glassy WBaOxNy (W:Ba = 63:37, O:N = 70:30); ML-r2SCAN+rVV10 (remark: a learned potential made the glass); ρ: 6.57 g/cm³